Estimated by a model fitted to DFT

formula  case  functional  hopping barrier for long-range diffusion [eV]
zinc-blende BAs  Ta(i) [+3]  ML-predicted HSE06  2.39